Values estimated by a neural network:

| Crystal | Theory | Remark | Energy per unit area required to separate the layers [J m-2] |
|---|---|---|---|
| bilayer HfNI (group 59) | ML-r2SCAN+rVV10 | this method failed a lab check | 0.277 |
| stack of two HfGaCo monolayers | ML-r2SCAN+rVV10 | this method failed a lab check | 0.407 |
| stack of two GeSe2 monolayers | ML-r2SCAN+rVV10 | this method failed a lab check | 0.262 |
| stack of two CdCl2 monolayers | ML-r2SCAN+rVV10 | this method failed a lab check | 0.181 |
| stack of two MoCdSeO6 monolayers | ML-r2SCAN+rVV10 | this method failed a lab check | 0.509 |
| stack of two Mg2Ga2Se5 monolayers | ML-r2SCAN+rVV10 | this method failed a lab check | 0.250 |
| stack of two Ta3SiTe6 monolayers | ML-r2SCAN+rVV10 | this method failed a lab check | 0.362 |
| stack of two GeTe2 monolayers | ML-r2SCAN+rVV10 | this method failed a lab check | 0.334 |